Machine-learned estimates follow: all values approximate what the named method would give, and none is a calculation or measurement. Some random noise has been added.

The value we adopt for the ML-HSE06 neutral binding energy (referenced to the two isolated neutral defects, positive if pairing is favoured) of a single N atom replacing O with an interstitial vanadium atom as its nearest neighbour in rock-salt MgO is 5.1 eV.
Our ML-HSE06 estimate of the pair binding strength (energy by which the neutral pair lies below its separate neutral constituents) for one Li atom in an interstitial position paired with the Te_N substitutional defect at nearest-neighbour distance in GaN is 0.41 eV.
The ML-HSE06 result for the defect binding energy (pair and separate parts all uncharged, positive means bound) of Mo occupying one Zn site and substitutional Cd on the Zn site in adjacent positions in the ZnTe (F-43m) lattice is 0.91 eV.
At the ML-HSE06 level, the pair binding strength (energy by which the neutral pair lies below its separate neutral constituents) for the nearest-neighbour pair of the Ca-on-Mo substitution and a single C atom replacing Mo in MoS2 (P63/mmc) is 1.5 eV.
Property: association energy (energy released on pairing, with all species neutral); system: the nearest-neighbour pair of Se at a site normally held by O and the Al interstitial in fluorite CeO2; ML-HSE06 value: 0.0 eV.
The ML-HSE06 prediction for the binding energy (drop in energy from two distant neutral defects to one neutral pair) of a defect pair in HfO2 (P21/c) with one Cu atom in an interstitial position next to S substituting for O is 0.8 eV.
The short answer is that the ML-HSE06 neutral-pair binding energy (positive when the pair is more stable than its separate neutral parts) for a single Bi atom replacing O with the Cu_Ge substitutional defect as its nearest neighbour in GeO2 (P3121) is about 4.5 eV.
The ML-HSE06 number for the binding energy (neutral pair relative to its separate neutral parts, positive if bound) of the 1NN complex of a single Cl atom replacing N with the B_Al substitutional defect in AlN (P63mc) is 2.9 eV.
For reference, the ML-HSE06 neutral-pair binding energy for the F_Mo substitutional defect adjacent to a single S adatom in monolayer MoTe2 is 1.95 eV.
Here the pair binding energy for the nearest-neighbour pair of Br on the Te sublattice and Al occupying one Cd site in zinc-blende CdTe (remark: all defects neutral) is given by ML-HSE06 as -0.14 eV.
In this work, the neutral-state binding energy for a complex of interstitial vanadium and Na at a site normally held by Be at nearest-neighbour separation in BeO (P63mc) at the ML-HSE06 level is about 7.60 eV.
